Values estimated by a neural network for materials that may not exist (not first-principles results).

ML-r2SCAN run on NiRuAl3 in Pnma finished: atomisation energy per atom including spin-orbit effects = 4.93 eV atom⁻¹
ML-r2SCAN run on CoPd(CN)6 in Fm-3m finished: atomisation energy per atom including spin-orbit effects = 5.54 eV atom⁻¹
ML-r²SCAN+rVV10 run on monoclinic Bi₃Sc₆Sb₂Te in C2/m, no. 12 finished: atomisation energy per atom including spin-orbit effects = 4.28 eV atom⁻¹
ML-r2SCAN run on cubic SnNi₆Zn₁₂ in Im3̄, no. 204 finished: atomisation energy per atom including spin-orbit effects = 2.62 eV atom⁻¹
ML-r2SCAN run on LaRh3P in I4mm finished: atomisation energy per atom including spin-orbit effects = 5.53 eV atom⁻¹
ML-r²SCAN+rVV10 run on Y2PTe in R-3m finished: atomisation energy per atom including spin-orbit effects = 5.39 eV atom⁻¹
ML-r2SCAN run on tetragonal Sn₅AuAs₄ in I4/mmm, no. 139 finished: atomisation energy per atom including spin-orbit effects = 3.05 eV atom⁻¹
ML-r2SCAN run on tetragonal GaNbTa in I4mm, no. 107 finished: atomisation energy per atom including spin-orbit effects = 5.79 eV atom⁻¹
ML-r²SCAN+rVV10 run on NH4HF2 in Pmna finished: atomisation energy per atom including spin-orbit effects = 3.41 eV atom⁻¹
ML-r2SCAN run on tetragonal Zn₂Ti₅Zr₅Ge₆ in P4mm, no. 99 finished: atomisation energy per atom including spin-orbit effects = 4.97 eV atom⁻¹
ML-r2SCAN run on BaGa2Bi2 in I4/mmm finished: atomisation energy per atom including spin-orbit effects = 2.69 eV atom⁻¹
ML-r²SCAN+rVV10 run on Sr(SeH)Br in P63mc finished: atomisation energy per atom including spin-orbit effects = 3.57 eV atom⁻¹
ML-r2SCAN run on orthorhombic ZnPt₂Sc₃ in Pnma, no. 62 finished: atomisation energy per atom including spin-orbit effects = 4.97 eV atom⁻¹
ML-r2SCAN run on tetragonal Fe₄AuNi₃La₂ in P4̄m2, no. 115 finished: atomisation energy per atom including spin-orbit effects = 4.46 eV atom⁻¹
ML-r2SCAN run on PdTi4Te8 in P3m1 finished: atomisation energy per atom including spin-orbit effects = 3.75 eV atom⁻¹
ML-r²SCAN+rVV10 run on orthorhombic CdSO₄ in Pnma, no. 62 finished: atomisation energy per atom including spin-orbit effects = 4.16 eV atom⁻¹